Approximate values from a learned model for known or invented materials.

According to ML-r2SCAN+rVV10 with HSE06 band edges, Cmcm CrB(010) on P-6m2 GaSe(0001) (remark: this method failed a lab check) has an n-type Schottky barrier of 0.62 eV.
According to ML-r2SCAN+rVV10 with HSE06 band edges, tetragonal Fe2B (101)/tetragonal ZrO2 (001) (remark: this method failed a lab check) has an n-type Schottky barrier of 1.37 eV.